Rough figures, taken from calculations and perturbed at random.

For the HfGe2/AlN(000-1) interface (remark: this method failed its lab check), the Ec − EF at the interface expected from approximate r2SCAN with HSE06 band edges is about 2.9 eV.
System: migration of the zirconium interstitial in θ-alumina (4+ charge state) (remark: r2SCAN's barrier changed by +0.51 eV from the smaller supercell to the larger, so it may not be converged in the cell's size; In r2SCAN a form with the displaced host atom further from the guest, or the host further rearranged, lies up to 0.3 eV below the lowest compact form); functional: approximate r2SCAN meta-GGA; activation barrier for migration along the (1 0 0) plane (upper bound): 2.93 eV.
Entry for a magnesium-on-aluminum substitution paired with a sulfur-on-nitrogen substitution in w-aluminum nitride: approximate r2SCAN meta-GGA association energy for Mg_Al^{×} + S_N^{•} → (Mg_Al-S_N)^{•} (positive = bound) = 0.0 eV.
Turning to a boron-on-silicon substitution paired with an oxygen vacancy in hafnium silicate (HfSiO4) (I4_1/amd, tetragonal), the approximate r2SCAN meta-GGA association energy for B_Si^{×} + V_O^{••} → (B_Si-V_O)^{••} (positive = bound) amounts to 2.2 eV.
Note on AlxGa1−xN (x = 0.8125)/AlN (substrate: In0.0625Al0.9375N(10−10)): conduction band step from Al0.8125Ga0.1875N to AlN with approximate HSE06 + spin-orbit coupling is about 0.2 eV.
The approximate HSE06 hybrid DFT functional places the transition level (1+/4+) below Ec for Ga on P's site in zinc-blende InP (F-43m) (remark: Ga_P(+1) can rearrange into a lower defect) at about 1.2 eV.
In this work, the E_seg (relative to bulk In0.5Ga0.5As) for Se incorporated on As or P sites at the In0.5Ga0.5As/InP(001) heterojunction interface (1.43×10¹⁴ cm⁻²) at the approximate HSE06 hybrid DFT level is 0.02 eV.
For a hafnium-on-silicon substitution paired with a hafnium-on-silicon substitution in beta-silicon nitride (P6_3/m, hexagonal), the association energy for Fermi level at the valence band maximum (positive = bound) at the approximate HSE06 hybrid DFT level of theory is about 0.2 eV.
The Ec − EF at the interface for Pm-3m LaPd3(100)/Fm-3m CaO(100) (remark: this method failed a lab check: a barrier's change between two metals on one substrate), according to approximate r2SCAN+rVV10 with HSE06 band edges, is 2.55 eV.
The value we adopt for the approximate r2SCAN+rVV10 work of separation of a Fm-3m Co2MnGa(110)/Pm-3m NiAl(110) junction is about 5.1 J/m².
For a bilayer with MoxW1−xSe2 (x = 0.25) on top of PtSTe (remark: this method failed a lab check: barrier for holes), the approximate r2SCAN+rVV10 with HSE06 band edges valence band step from Mo0.25W0.75Se2 to PtSTe is about 0.28 eV.
[approximate HSE06 hybrid DFT] The association energy for neutral defects (positive = bound) for Mg on Al's site next to N on O's site in theta-Al2O3 (C2/m) is about 0.68 eV.
Approximate HSE06 hybrid DFT association energy for Fermi level at the conduction band minimum (positive = bound) for a silicon-on-gallium substitution paired with a gallium vacancy in wurtzite gallium nitride (P6_3mc, hexagonal): about 1.9 eV.
The entry for AlxGa1−xAs (x = 0.375)/AlAs1−xPx (x = 0.0625) (substrate: AlAs0.75P0.25(110)) records the approximate HSE06 + spin-orbit coupling valence band step from AlAs0.9375P0.0625 to Al0.375Ga0.625As as about 0.31 eV.
The value we adopt for the approximate r2SCAN meta-GGA transition level (3-/1-) above Ev of a calcium-on-hafnium substitution paired with a hydrogen interstitial in monoclinic hafnium oxide is about 3.9 eV.
